Within ML-r2SCAN meta-GGA, paired Hf-on-Ga and Ga-on-Hf antisites in Ga$_4$Hf$_5$ (Cmmm, #65) (charge: 0) is found to have an energy to exchange two nearby atoms of 2.0 eV.

Within ML-r2SCAN meta-GGA, paired Ca-on-Sn and Sn-on-Ca antisites in dolomite-type CaSn(BO$_3$)$_2$ (charge: 0) is found to have an energy to exchange two nearby atoms of 2.7 eV.

Within ML-r2SCAN meta-GGA, paired Pd-on-Pt and Pt-on-Pd antisites in Pd$_2$PtGa (P4/mmm, #123) (charge: 0) is found to have an energy to exchange two nearby atoms of 0.2 eV.

Within ML-r2SCAN meta-GGA, paired Te-on-Se and Se-on-Te antisites in Cd$_4$TeSe$_3$ (Cm, #8) (charge: 0) is found to have an energy to exchange two nearby atoms of 0.0 eV.

Within ML-r²SCAN+rVV10, S and K on each other's sites in K3Ga2Ag2Sb3S10 (Pmm2) (charge: 0) is found to have an energy to exchange two nearby atoms of 2.4 eV.

Within ML-r2SCAN meta-GGA, paired Al-on-Au and Au-on-Al antisites in Au$_2$Al (Pnma, #62) (charge: 0) is found to have an energy to exchange two nearby atoms of 1.0 eV.

Within ML-r2SCAN meta-GGA, Ga and P on each other's sites in ZnGa2SnP4 (Pmn21) (charge: 0) is found to have an energy to exchange two nearby atoms of 2.3 eV.

In and Ta on each other's sites in InTaS4 (C2/c) (charge: 0) was studied in ML-r2SCAN meta-GGA, where its energy to exchange two nearby atoms equals 1.7 eV.